Machine-learning estimates, not calculations

R3m NiS(11-20) on Fd-3m HfW2(100) was studied in estimated r2SCAN+rVV10, where its work of separation equals 4.42 J/m².
an I41md NbAs(101)/Fd-3m LaMg2(110) junction was studied in estimated r2SCAN+rVV10, where its work of separation equals 2.62 J/m².
Within estimated r2SCAN+rVV10, P63/mmc Hf(0001) on Pm-3n Mo3Ga(110) is found to have a work of separation of 4.56 J/m².
Within estimated r2SCAN+rVV10, Fd-3m MgSc2S4(100) on Cmce Bi2TeO6(010) is found to have a work of separation of 1.64 J/m².